{"formula": "BaSn0.5Ti0.5O3/Ba0.5Sr0.5TiO3 on PbZr0.75Sn0.25O3(001)", "xc": "an ML model of a dielectric-dependent hybrid + spin-orbit coupling", "remark": "this method failed a lab check", "ΔEc (Ba0.5Sr0.5TiO3 relative to BaSn0.5Ti0.5O3) [eV]": -1.08}
{"formula": "BIr2PdSc", "sg": "P4/mmm", "case": "neutral scandium monovacancy, Sc-rich limit", "xc": "ML-DFT-r2SCAN", "energy of formation [eV]": 4.71}
{"formula": "Bi2Ir2O7(111) (Fd-3m)/YOF(0001) (R-3m) stack", "xc": "ML-r2SCAN+rVV10 with HSE06 band edges", "remark": "this method failed a lab check", "n-type SBH [eV]": 3.26}
{"formula": "a-Se0.42As0.4Ge0.1P0.08", "xc": "ML-r2SCAN+rVV10", "remark": "a learned potential made the glass", "density ρ [g/cc]": 4.33}